Approximate values: calculated results with some random noise added.

For Pt migration by the interstitial mechanism in YOF (R-3m, rhombohedral, charge 0), the approximate r2SCAN meta-GGA energy barrier for migration within the (0 0 1) plane is about 1.57 eV.
For Cr migration by the interstitial mechanism in ZnTe (F-43m, zinc-blende, charge +1, unpaired electrons: 5), the approximate HSE06 hybrid DFT energy barrier for three-dimensional migration is about 1.0 eV.
The approximate HSE06 hybrid DFT prediction for the energy barrier for migration within the (0 0 1) plane of aluminum-vacancy-assisted migration of aluminum-site magnesium in hexagonal aluminium nitride (AlN) (P6_3mc, wurtzite, -4 charge state) (remark: The guest and the vacancy have formal charges of one sign, so they may repel, and be kept together only by the definition) is 2.1 eV.
In the approximate HSE06 hybrid DFT description of Ta_i diffusion in cubic germanium (Ge) (Fd-3m, diamond-cubic, +2 charge state, unpaired electrons: 3), the energy barrier for three-dimensional migration is 1.5 eV.
Result for hafnium-vacancy-assisted migration of hafnium-site lanthanum in orthorhombic hafnium dioxide (HfO2) (Pca2_1, polar orthorhombic, -5 charge state) (remark: The r2SCAN search in 96 sites also met a path whose top is at only about 2.7 eV), approximate r2SCAN meta-GGA level, energy barrier for migration within the (0 1 0) plane: 3.29 eV.
The energy barrier for three-dimensional migration obtained with approximate r2SCAN meta-GGA for Ta_i diffusion in cubic ordered Si0.5Ge0.5 (F-43m, ordered zinc-blende, +1 charge state, unpaired electrons: 2) is 1.74 eV.
